These calculated values have been blurred a little, so none is exact.

Estimated metastable (+4/+3) level relative to the valence band maximum for N<sub>O</sub>–H<sub>i</sub> in magnesium monoxide (Fm-3m, No. 225) (remark: N_O–H_i(+4) may not be converged) (approximate r2SCAN): about -1.09 eV.
According to approximate HSE06, the (+2/0) level relative to the valence band maximum for C<sub>O</sub>–Hf<sub>In</sub> in cubic diindium trioxide (remark: C_O–Hf_In(+2) has rearranged away from the named sites) equals about 2.33 eV.
Approximate r²SCAN+rVV10 with HSE06 band edges puts the valence band step from ZrS<sub>3</sub> to SnS for ZrS3 on SnS (remark: this method failed a lab check: barrier for holes) at 1.5 eV.
Within approximate HSE06, the dopant energy in bulk In<sub>0.5</sub>Ga<sub>0.5</sub>P relative to bulk GaAs for F_i at the In<sub>0.5</sub>Ga<sub>0.5</sub>P/GaAs(001) heterointerface (1.56×10¹⁴ atoms/cm²) comes to about -0.04 eV.
We consider an interfacial P_Ge or P_Si defect in the Si<sub>0.5</sub>Ge<sub>0.5</sub>/Si(111) heterostructure (1.95×10¹⁴ atoms/cm²) (remark: the alloy is an ordered stand-in), for which the approximate HSE06 total energy with the impurity replacing Si in the interior of Si minus that with it at the main interface site is about 0.03 eV.
Here the p-type Schottky barrier for HfO<sub>2</sub> with a crystalline PtRu metal gate, with 2 O/nm² at the interface (remark: a learned potential made the glass; doubtful) is given by approximate r²SCAN with HSE06 band edges as 3.03 eV.
For Hf<sub>Al</sub>–v<sub>O</sub> in alpha-aluminum(III) oxide, we find the approximate HSE06 pairing energy (> 0 is attractive) for neutral defects to be about 1.39 eV.
With exchange and correlation described by approximate r²SCAN+rVV10 with HSE06 band edges, the conduction band step from Sb<sub>2</sub>Te<sub>2</sub>Se to GaSe for GaSe on Sb2Te2Se is about 1.5 eV.
Estimated interfacial work of separation for Pm-3m RbCaF<sub>3</sub>(100) covered by Immm Na<sub>2</sub>PtO<sub>2</sub>(010) (approximate r²SCAN+rVV10): about 1.0 J/m2.
For a system consisting of a Pn-3m Ag<sub>2</sub>O(110)/F-43m GaAs(110) junction, the approximate r²SCAN+rVV10 with HSE06 band edges valence band step from GaAs to Ag<sub>2</sub>O is about -0.92 eV.
Using approximate r²SCAN+rVV10 with HSE06 band edges, we find that the n-type Schottky barrier for Fm-3m Pd(110) on Pmc2<sub>1</sub> InGaN<sub>2</sub>(100) [wurtzite (11-20)] (remark: this method failed a lab check: a barrier's change between two metals on one substrate) is 0.75 eV.
Estimated (+1/0) level's depth below the conduction band minimum for S on P's site next to Si on In's site in zinc-blende InP (F-43m) (remark: at or just beyond a band edge in HSE06) (approximate HSE06): -0.1 eV.
Q: What is the approximate r2SCAN E<sub>seg</sub> per defect for the N-decorated Σ17(223) boundary in Co (interstitial position 1)? A: about -0.39 eV.
Within approximate HSE06, the pairing energy (> 0 is attractive) for neutral defects for Ti on Hf's site next to interstitial N in monoclinic HfO2 (P21/c) (remark: Ti_Hf–N_i can rearrange into a lower defect; N_i can rearrange into a lower defect) comes to 0.6 eV.
The interfacial work of separation for Pm-3m KMgF<sub>3</sub>(100) covered by P6<sub>3</sub>22 Ni<sub>3</sub>N(0001) (remark: this method failed a lab check: work of separation), according to approximate r²SCAN+rVV10, is about 0.7 J/m2.
For the (+2/+1) level relative to the valence band maximum for C on O's site next to Zr on Al's site in alpha-Al2O3 (R-3c), the approximate PBE0 value is about 2.60 eV.
The approximate dielectric-dependent hybrid + spin-orbit coupling data give the valence band step from K<sub>0.5</sub>Na<sub>0.5</sub>Ta<sub>0.75</sub>Nb<sub>0.25</sub>O<sub>3</sub> to NaTa<sub>0.5</sub>Nb<sub>0.5</sub>O<sub>3</sub> for NaTa0.5Nb0.5O3/K0.5Na0.5Ta0.75Nb0.25O3 on SrTiO3(001) as about 0.1 eV.
Modelling B in place of Al or Ga at the interface of AlAs on GaAs(001) (1.56×10¹⁴ per cm²) with approximate r2SCAN, one finds that the E(solute at interface) − E(solute in bulk GaAs) is about -0.03 eV.
